Rough figures, taken from calculations and perturbed at random.

The approximate PBE0 prediction for the double acceptor level (-1/-2) above E_v of the complex formed by an aluminum-on-zirconium substitution and a tantalum-on-hafnium substitution in ordered Hf₀.₅Zr₀.₅O₂ (Pc, alloy in an ordered configuration) is 5.46 eV.
At the approximate HSE06 level, the migration barrier for 3D percolation for diffusion of interstitial cobalt in Al₅Y₃O₁₂ (Ia3̄d, garnet, +3 charge state, unpaired electrons: 4) is 0.74 eV.
Going by approximate r2SCAN, the segregation energy relative to bulk silicon for Cl as an interstitial at the interface of Si0.5Ge0.5 on Si(001) (0.84×10¹⁴ per cm²) (remark: the alloy is an ordered stand-in) should be 0.02 eV.
In this work, the interfacial segregation energy relative to bulk In₀.₅Ga₀.₅As for Ge in place of Ga or In at the interface of In0.5Ga0.5As on InP(001) (1.43×10¹⁴ per cm²) at the approximate r2SCAN level is 0.0 eV.
Applied to the zinc–vacancy pair moving on the aluminum sublattice in Al, approximate r2SCAN gives the E_a for diffusion as 1.0 eV.
With the approximate r²SCAN with HSE06 band edges functional, the electron injection barrier for Pd2Ge on Si(111) works out to 1.10 eV.
The approximate PBE0 functional places the binding energy E_b for F_O⁺¹ + Mg_Zn⁰ ⇌ (F_O–Mg_Zn)⁺¹ (energy cost of separating the pair) for the complex formed by a fluorine-on-oxygen substitution and a magnesium-on-zinc substitution in ZnGaInO₄ (P2/m, alloy in an ordered configuration) at about 0.03 eV.
For reference, the approximate r²SCAN+rVV10 with HSE06 band edges electron barrier from the bottom layer into the top layer for WSe2 on BiTeI is about 1.8 eV.
Within the approximate r2SCAN approximation, the energy of vacancy formation for the titanium–vacancy pair moving on the rhodium sublattice in Rh takes the value 1.50 eV.
The short answer is that the approximate dielectric-dependent hybrid + spin-orbit coupling hole barrier from the first layer into the second layer for the β-(Al₀.₆₂₅Ga₀.₃₇₅)₂O₃/β-Al₀.₂₅In₀.₅Ga₁.₂₅O₃ heterojunction on β-Ga₂O₃(010) (remark: this method failed a lab check: barrier for holes) is about -0.16 eV.
The entry for the carbon–vacancy pair moving on the nitrogen sublattice in AlN (+2 charge state) records the approximate HSE06 highest transition-state energy among solute hops as about 2.13 eV.
